Estimated by a model fitted to DFT

Crystal  Symmetry  System  Theory  Remark  Result
o-HfO$_{2}$  Pca2$_{1}$  arsenic-fluorine pair (AsO–FO)  estimated HSE06  -  complex binding energy ((As$_\text{O}$-F$_\text{O}$)[-2] from As$_\text{O}$[-1] + F$_\text{O}$[-1], positive means attraction) 0.59 eV
4H-SiC  -  lanthanum-silicon pair (LaSi–SiC)  ML-predicted HSE06  shallow levels aren't counted  (+2/+1) thermodynamic transition level above the valence band edge 0.86 eV